Values estimated by a neural network for real and hypothetical materials.

ML-DFT (r2SCAN) predicts that the Au host with Ni solute at T = 600 K has a ΔG_seg (bulk → GB) of -0.17 eV.